Predictions of a model fitted to DFT for possibly hypothetical materials (not calculations):

Zn$_{9}$Ag$_{3}$Bi$_{2}$Au$_{2}$ intermetallic (Pmm2, #25) was studied in ML-DFT (r2SCAN), where its predicted VBM–CBM gap equals 0.00 eV.